Surrogate-model predictions

{"compound": "4H-SiC", "system": "P_C substitutional defect paired with one W atom in place of a host Si atom at nearest-neighbour distance", "method": "estimated HSE06", "binding energy (positive if they attract) (P_C(+1) + W_Si(0) → P_C–W_Si(+1)) [eV]": 0.59}
{"compound": "monoclinic HfO2", "space_group": "P21/c", "system": "Ni interstitial and As at a site normally held by Hf side by side", "method": "ML-estimated HSE06", "binding energy at E_F = the conduction band's bottom [eV]": 0.98}
{"compound": "α-quartz SiO2", "space_group": "P3221", "system": "nearest-neighbor pair of an extra, interstitial iron atom and carbon at an oxygen site", "method": "estimated HSE06", "binding energy when E_F lies at mid-gap [eV]": 2.25}
{"compound": "cuprite Cu2O", "system": "1NN complex of a single Mg atom replacing Cu with the Sn-on-Cu substitution", "method": "ML-estimated HSE06", "binding energy (positive if they attract) (between neutral defects) [eV]": 0.73}
{"compound": "α-Al2O3", "system": "C on O's site next to interstitial Be", "method": "ML-HSE06", "binding energy at E_F = the valence band's top [eV]": -3.09}
{"compound": "germanium", "system": "In atom occupying a Ge site paired with Te in place of one Ge atom", "method": "ML-HSE06", "complex binding energy with E_F at the conduction band's bottom [eV]": 0.89}
{"compound": "zinc-blende ZnTe", "system": "Si on Zn's site next to interstitial Cu", "method": "ML-estimated HSE06", "binding energy for E_F pinned at the conduction band's bottom [eV]": 0.71}
{"compound": "HfZrO4", "space_group": "Pc", "system": "one Mn atom in an interstitial position adjacent to substitutional C on the O site, an ordered alloy", "method": "estimated HSE06", "binding energy (positive if they attract) (between neutral defects) [eV]": 2.65}
{"compound": "wurtzite GaN", "system": "complex of a vacancy on the Ga site and a Li interstitial", "method": "ML-predicted HSE06", "pair binding energy for a Fermi level at the conduction band's bottom [eV]": 3.37}
{"compound": "zinc-blende GaAs", "system": "B substituting for Ga next to a Cd_Ga substitution", "method": "estimated HSE06", "pair binding energy at total charge -1 [eV]": 0.11}
{"compound": "zinc-blende ZnSe", "system": "Be on Zn's site next to interstitial Ni", "method": "surrogate HSE06", "neutral-state association energy [eV]": 0.21}
{"compound": "silicon", "system": "first-neighbour pair formed by interstitial Na and an extra Cu atom between lattice sites", "method": "ML-predicted HSE06", "stabilization energy of the pair in Cu_i(+1) + Na_i(+1) → Cu_i–Na_i(+2) [eV]": -0.23}